# Estimates from a network trained on simulations for known or invented materials

* ZnGaSnN₃ (Cm): ML-r²SCAN+rVV10 estimated lowest direct bandgap 0.72 eV
* ScTiN₂ (P4/mmm): ML-r2SCAN meta-GGA reflectivity for light of wavelength 650 nm 27.2 %